Within ML-r2SCAN+rVV10 with HSE06 band edges, bromine incorporated on the selenium sublattice in GaSe (gallium monoselenide) (R3m, #160) (remark: further charges may be stable) is found to have a trap level E_t − E_v (+/0) of 1.24 eV.
Within ML-DD-RSH-CAM, a vacant selenium site in RbBiSe2 (R-3m, #166) (remark: further charges may be stable) is found to have a trap level E_t − E_v (+/0) of 1.61 eV.
Interstitial H in VO(AsO4) (P4/n) was studied in ML-r2SCAN+rVV10 with HSE06 band edges (remark: further charges may be stable), where its trap level E_t − E_v (+/0) equals 2.34 eV.
Within ML-r2SCAN with HSE06 band edges, an oxygen self-interstitial in La2(SeO3)3 (lanthanum(III) selenite) (P-1, #2) (remark: further charges may be stable) is found to have a trap level E_t − E_v (+/0) of 1.10 eV.
Within ML-r2SCAN with HSE06 band edges, silicon on the sulfur site in Cd2SiS4 (Pnma, #62) (remark: further charges may be stable) is found to have a trap level E_t − E_v (+/0) of 1.53 eV.
La on Ca's site in Ca2ZrO4 (Pbam) was studied in ML-r2SCAN with HSE06 band edges (remark: further charges may be stable), where its trap level E_t − E_v (+/0) equals 4.96 eV.
Within ML-r2SCAN with HSE06 band edges, V vacancy in BeV2O6 (Pbcn) (remark: further charges may be stable) is found to have a trap level E_t − E_v (+/0) of 0.82 eV.
Mg on Cu's site in BaCu2Se2 (Pnma) was studied in ML-r2SCAN with HSE06 band edges (remark: further charges may be stable), where its trap level E_t − E_v (+/0) equals 1.72 eV.
Within ML-DD-RSH-CAM, Tl on Li's site in Li5AlO4 (Pbca) (remark: further charges may be stable) is found to have a trap level E_t − E_v (+/0) of 5.77 eV.
Rhodium incorporated on the zirconium sublattice in BaZrN2 (P4/nmm, #129) was studied in ML-HSE06 (remark: further charges may be stable), where its trap level E_t − E_v (+/0) equals 0.72 eV.
Within ML-r2SCAN with HSE06 band edges, a hydrogen interstitial in PbCu2Se2 (Pnma, #62) (remark: further charges may be stable) is found to have a trap level E_t − E_v (+/0) of 0.57 eV.
Cl on Se's site in BaSe (Fm-3m) was studied in ML-HSE06 (remark: further charges may be stable), where its trap level E_t − E_v (+/0) equals 2.78 eV.
Dysprosium incorporated on the strontium sublattice in Ba3Sr3Sb2N2 (P63/mmc, #194) was studied in ML-r2SCAN+rVV10 with HSE06 band edges (remark: further charges may be stable; 4f levels left out), where its trap level E_t − E_v (+/0) equals 1.33 eV.
A sodium self-interstitial in NaErSe2 (R-3m, #166) was studied in ML-DD-RSH-CAM (remark: further charges may be stable; 4f levels left out), where its trap level E_t − E_v (+/0) equals 3.19 eV.
Within ML-r2SCAN with HSE06 band edges, tellurium incorporated on the chlorine sublattice in Na6CdCl8 (Fm-3m, #225) (remark: further charges may be stable) is found to have a trap level E_t − E_v (+/0) of 2.10 eV.
Within ML-HSE06, arsenic incorporated on the phosphorus sublattice in Si3P4 (P-43m, #215) (remark: further charges may be stable) is found to have a trap level E_t − E_v (+/0) of 0.16 eV.